ML-r2SCAN gives scheelite-type samarium(III) arsenate (absolute temperature 300 K) a lattice thermal conductivity in 100 nm grains of 6 W/(m K).

ML-r²SCAN+rVV10 shifted to the HSE06 gap predicts that triclinic S14H15Cl2N3Hg in P-1, #2 has a birefringence at 589 nm of 0.25.

ML-r2SCAN predicts that rhombohedral Cu3Al4NbSi3 in R3m, #160 has a highest plasma frequency of 4.1 eV.

ML-r²SCAN+U+rVV10 shifted to the HSE06 gap predicts that triclinic C7H14CoO12 in P-1, #2 has a refractive index at long wavelengths of 1.7.

ML-r2SCAN predicts that a neutral C vacancy in C18H10Cl2O2 in P-1 (C-rich) has a change of net moment of 0.0 μB.

ML-r2SCAN predicts that cubic PdCo2Te4 in Fd-3m, #227 has a magnetic moment of 0.00 μB/atom.

ML-r2SCAN predicts that rhombohedral GaZn2Au4Ca in R-3m, #166 has a cohesive energy with spin-orbit coupling of 3.1 eV/atom.

ML-r2SCAN gives RuPdZnIn in F-43m a resistivity times mean free path of 14 ×10⁻¹⁶ Ω m².

ML-r2SCAN predicts that tetragonal SnPt3Mg in I4mm, #107 has an interband ε2 (1.25 eV) of 33.

ML-r2SCAN predicts that tetragonal Pd12YLa3 in P4/mmm, #123 has a colour CIELAB (L*) of 76.

ML-r²SCAN+rVV10 and r²SCAN gives monoclinic YAgGeS4 in P2_1, #4 a hole polaron binding of 51 meV.

ML-r2SCAN predicts that trigonal Pt7CuRh4 in P-3m1, #164 has a lowest plasma frequency of 4.6 eV.

ML-r²SCAN+rVV10 gives the hexagonal Sr (10-10)/cubic CoSi (110) interface a shortest distance across of 2.8 Å.

ML-r²SCAN+rVV10 with HSE06 band edges predicts that rock-salt KF (100) on top of tetragonal CuInS2 (101) has a conduction offset (film less substrate) of 4.1 eV.

ML-r2SCAN predicts that Sc6Ti3Mn3Si3Ge4 in C2 has a vibrational free energy (600 K) of -117 meV/atom.

ML-r2SCAN gives orthorhombic IrCuY2O8 in Cmmm, #65 a mean phonon frequency of 342 cm-1.